compound	symmetry	case	method	remark	result
Ag<sub>2</sub>BaPd<sub>3</sub>	#189	-	ML-DFT-r2SCAN	-	plasma frequency 3.59 eV
amorphous B<sub>43</sub>O<sub>34</sub>H<sub>23</sub> (density 2.492 g/cm³)	-	-	ML-r2SCAN+rVV10	a learned potential made the glass	formation energy -1.00 eV/atom
Cu(111) in contact with CaMoO<sub>4</sub>(001) (scheelite type)	-	-	ML-r2SCAN+rVV10 with HSE06 band edges	-	electron barrier 0.60 eV
amorphous Al46Mg40Ti14 oxide	-	-	ML-r2SCAN with HSE06's shift	a learned potential made the glass; this method failed a lab check	predicted Tauc gap 4.56 eV
Bi<sub>2</sub>SeTe<sub>2</sub>	#166	-	ML-DFT-HSE06	-	predicted band gap 0.70 eV
La3InN	Pm-3m	-	ML-r2SCAN+rVV10	-	plasma frequency 3.14 eV
amorphous Al<sub>2</sub>O<sub>3</sub>-SrO-SiO<sub>2</sub> (molar ratio 43.9:41.7:14.4)	-	-	ML-DFT-HSE06	a learned potential made the glass	predicted gap with tail states 5.05 eV
P3121 IrGe4(0001) on Pmn21 Cu2ZnSiS4(110)	-	-	ML-r2SCAN+rVV10 with HSE06 band edges	this method failed a lab check	electron barrier 1.61 eV
ordered Bi<sub>2</sub>Te<sub>0.75</sub>S<sub>2.25</sub>	#143	-	ML-r2SCAN, without spin-orbit coupling, over all directions	-	mean electron mass 0.29 m_e
La impurity in Ru at T = 700 K	-	-	ML-DFT-r2SCAN	-	free energy of segregation to grain boundaries -1.60 eV
amorphous SiO2/HfO2 with an oxide layer of 75% Pb and 25% Nd	-	-	ML-DFT-r2SCAN	a learned potential made the glass; this method failed a lab check; the HfO2 is largely crystalline	threshold shift -0.831 V
ScRh<sub>3</sub>/Ge(110) stack	-	-	ML-r2SCAN with HSE06 band edges	this method failed a lab check	electron barrier 0.56 eV
PtGa<sub>2</sub>/ZnO(0001) stack	-	-	ML-DFT-r2SCAN	-	interface energy 0.99 J/m²
Al<sub>0.1875</sub>Ga<sub>0.8125</sub>As<sub>0.0625</sub>P<sub>0.9375</sub>/Ga<sub>0.4375</sub>Al<sub>0.5625</sub>P interface (substrate: Zn<sub>0.375</sub>Cd<sub>0.625</sub>Se(001))	-	-	ML-HSE06 with spin–orbit coupling	this method failed a lab check	hole barrier from the first layer into the second 0.23 eV
AuCaSi<sub>2</sub>Zn	#119	(100)-oriented surface	ML-DFT-r2SCAN	-	work function 4.15 eV
wurtz-stannite CdCu<sub>2</sub>S<sub>4</sub>Si	-	-	ML-DFT-r2SCAN	-	electronic permittivity by r2SCAN 6.69
CuIr<sub>2</sub>Si<sub>2</sub>	#127	(210)-oriented surface	ML-RPBE	-	adsorption energy of CO by RPBE -1.37 eV
NiO<sub>5</sub>Se<sub>2</sub>	#15	-	ML-r2SCAN+U+rVV10	-	mean electron mass 3.5 m_e
GaLaO<sub>6</sub>SiZn	#7	-	ML-DFT-HSE06	-	predicted band gap 5.10 eV
Nb<sub>3</sub>Pt(110) contact to 4H SiC(10-10), fit 3	-	-	ML-r2SCAN+rVV10 with HSE06 band edges	this method failed a lab check	electron barrier 1.51 eV
BaNb<sub>2</sub>O<sub>11</sub>P<sub>2</sub>	#12	-	ML-DFT-r2SCAN	-	bulk modulus 78 GPa
amorphous Lu<sub>0.56</sub>W<sub>0.44</sub>O<sub>1.85</sub>N<sub>0.21</sub>	-	-	ML-r2SCAN with HSE06's shift	a learned potential made the glass; this method failed a lab check	predicted Tauc gap 3.91 eV
Y2AgIn3(As2S6)3	C2	(001) surface	ML-r2SCAN+rVV10	-	ionization energy 5.86 eV
Li<sub>3</sub>Sb(100) on a ZrSiO<sub>4</sub>(100) substrate	-	-	ML-r2SCAN+rVV10	this method failed a lab check	work of separation 0.99 J/m²
Li<sub>2</sub>O<sub>3</sub>	#62	-	ML-DFT-HSE06	-	predicted band gap 3.10 eV
FK<sub>2</sub>S<sub>2</sub>V	#10	-	ML-DFT-r2SCAN	without LO-TO splitting	top optical phonon 473 cm-1
Br<sub>4</sub>CsF	#12	-	ML-r2SCAN+rVV10	-	hole mass 1.90 m_e
In<sub>0.5</sub>Ga<sub>0.5</sub>As<sub>0.0625</sub>Sb<sub>0.9375</sub>/GaSb<sub>0.875</sub>As<sub>0.125</sub> interface (substrate: GaSb(110))	-	-	ML-HSE06 with spin–orbit coupling	this method failed a lab check	hole barrier from the first layer into the second 0.18 eV
Ni<sub>5</sub>SbSc	#115	-	ML-DFT-r2SCAN	-	plasma frequency 2.47 eV
BaGa2As2	P2/m	neutral Ga vacancy, Ga-rich	ML-r2SCAN+rVV10	-	defect formation energy 2.09 eV
SrCl<sub>2</sub>(111) on a ScAl<sub>3</sub>N<sub>4</sub>(010) [wurtzite (11-20)] substrate, fit 2	-	-	ML-r2SCAN+rVV10	this method failed a lab check	work of separation 0.68 J/m²
Ba<sub>3</sub>F<sub>5</sub>LaN<sub>4</sub>Si<sub>2</sub>	#8	migration of the Ba vacancy, ion charge: 2, path: the easiest	ML-r2SCAN on a learned potential's paths	-	migration barrier 1.10 eV